Surrogate-model predictions

The carbon–hafnium complex (C(i)–Hf(Ca)) in CaF2 [Fm-3m, No. 225] was studied in ML-HSE06, where its binding energy (positive if they attract) (Fermi level at the conduction band's bottom) equals 0.98 eV.
Within surrogate HSE06, the lithium–selenium complex (Li(i)–Se(Si)) in 4H-SiC [P6_3mc, No. 186] is found to have a binding energy (positive if they attract) (Se_Si(+1) + Li_i(+1) → Se_Si–Li_i(+2)) of -0.12 eV.
Within estimated HSE06, Fe on Al's site next to Zr on Al's site in wurtzite AlN [P63mc] is found to have a binding energy (positive if they attract) (between neutral defects) of 2.08 eV.
Within ML-predicted HSE06, the beryllium–tin complex (Be(i)–Sn(Ga)) in beta-Ga2O3 is found to have a binding energy (positive if they attract) (between neutral defects) of 0.29 eV.
Within surrogate HSE06, the copper–tin complex (Cu(i)–Sn(Ge)) in alpha-quartz GeO2 [P3_121, No. 152] is found to have a binding energy (positive if they attract) (Sn_Ge(0) + Cu_i(+1) → Sn_Ge–Cu_i(+1)) of 0.08 eV.
Within ML-HSE06, the germanium–beryllium complex (Ge(Zn)–Be(Zn)) in InGaZnO4 [P2/m, No. 10] (modeled as an ordered alloy) is found to have a binding energy (positive if they attract) (Fermi level at mid-gap) of 0.09 eV.
F on O's site next to interstitial O in monoclinic ZrO2 [P21/c] was studied in surrogate HSE06, where its binding energy (positive if they attract) (F_O(+1) + O_i(0) → F_O–O_i(+1)) equals 0.06 eV.
The sodium–magnesium complex (Na(i)–Mg(In)) in zinc-blende InP was studied in ML-HSE06, where its binding energy (positive if they attract) (Fermi level at the valence band's top) equals 0.39 eV.
The silicon–scandium complex (Si(As)–Sc(Ga)) in zinc-blende GaAs was studied in ML-HSE06, where its binding energy (positive if they attract) (Sc_Ga(0) + Si_As(-1) + h⁺ → Sc_Ga–Si_As(0)) equals 0.04 eV.
The zirconium–zirconium complex (Zr(In)–Zr(In)) in CuAu-I ordered InGaAs2 [P-4m2, No. 115] (modeled as an ordered alloy) was studied in estimated HSE06, where its binding energy (positive if they attract) (Fermi level at the conduction band's bottom) equals -0.25 eV.
Within estimated HSE06, Ti on Hf's site next to interstitial Cu in monoclinic HfO2 [P21/c] is found to have a binding energy (positive if they attract) (Ti_Hf(0) + Cu_i(+1) → Ti_Hf–Cu_i(+1)) of 0.41 eV.
The chlorine–beryllium complex (Cl(O)–Be(Ti)) in tetragonal SrTiO3 was studied in ML-estimated HSE06, where its binding energy (positive if they attract) (between neutral defects) equals 3.28 eV.
Within estimated HSE06, the sodium–phosphorus complex (Na(i)–P(N)) in wurtzite GaN [P6_3mc, No. 186] is found to have a binding energy (positive if they attract) (between neutral defects) of 0.22 eV.
Within ML-predicted HSE06, the vacancy–germanium complex (V(La)–Ge(Al)) in rhombohedral LaAlO3 is found to have a binding energy (positive if they attract) (Ge_Al(+1) + v_La(0) → Ge_Al–v_La(+1)) of 0.1 eV.
The scandium–boron complex (Sc(C)–B(C)) in cubic diamond (C) was studied in ML-predicted HSE06, where its binding energy (positive if they attract) (B_C(-1) + Sc_C(0) → B_C–Sc_C(-1)) equals 0.18 eV.
The vacancy–zinc complex (V(Y)–Zn(Y)) in cubic Y2O3 was studied in ML-HSE06, where its binding energy (positive if they attract) (between neutral defects) equals 1.36 eV.
Within ML-HSE06, the vacancy–chlorine complex (V(O)–Cl(O)) in hexagonal La2O3 [P-3m1, No. 164] is found to have a binding energy (positive if they attract) (between neutral defects) of 0.18 eV.
Within estimated HSE06, the titanium–carbon complex (Ti(Hf)–C(Zr)) in HfZrO4 [Pc, No. 7] (modeled as an ordered alloy) is found to have a binding energy (positive if they attract) (C_Zr(0) + Ti_Hf(0) → C_Zr–Ti_Hf(0)) of 0.57 eV.
As on Ge's site next to interstitial C in diamond-cubic Ge [Fd-3m] was studied in ML-estimated HSE06, where its binding energy (positive if they attract) (between neutral defects) equals 0.71 eV.
Within ML-HSE06, Ca on Si's site next to Sb on Si's site in α-quartz SiO2 [P3221] is found to have a binding energy (positive if they attract) (Ca_Si(-2) + Sb_Si(+1) → Ca_Si–Sb_Si(-1)) of 2.16 eV.
Within ML-estimated HSE06, the iron–sulfur complex (Fe(i)–S(Si)) in Si-I is found to have a binding energy (positive if they attract) (S_Si(+1) + Fe_i(0) → S_Si–Fe_i(+1)) of 0.73 eV.
The hydrogen–beryllium complex (H(Ge)–Be(Ge)) in zinc-blende SiGe (modeled as an ordered alloy) was studied in surrogate HSE06, where its binding energy (positive if they attract) (Be_Ge(-2) + H_Ge(-1) + h⁺ → Be_Ge–H_Ge(-2)) equals -0.09 eV.
The lithium–calcium complex (Li(Sc)–Ca(Sc)) in bixbyite Sc2O3 was studied in ML-HSE06, where its binding energy (positive if they attract) (Ca_Sc(0) + Li_Sc(+1) → Ca_Sc–Li_Sc(+1)) equals 1.04 eV.
Within surrogate HSE06, interstitial Cr next to interstitial Cr in Cu2O [Pn-3m] is found to have a binding energy (positive if they attract) (Fermi level at the valence band's top) of -1 eV.